- palladium monosilicide/AlGaN2(0001): ML-r2SCAN interfacial energy γ 1.12 J m-2
- NbRh/gallium nitride (10-10): ML-r2SCAN interfacial energy γ 1.06 J m-2
- ErGa2/CdZnTe2(110): ML-r2SCAN interfacial energy γ 0.27 J m-2
- YGa2/aluminum nitride (000-1): ML-r2SCAN interfacial energy γ 1.74 J m-2
- titanium/InGaAs2(001): ML-r2SCAN interfacial energy γ -1.04 J m-2
- TaV2/aluminum arsenide (001): ML-r2SCAN interfacial energy γ 0.62 J m-2
- potassium/H-terminated diamond(110): ML-r2SCAN interfacial energy γ -0.57 J m-2
- Au3Cu/aluminum nitride (10-10): ML-r2SCAN interfacial energy γ 1.92 J m-2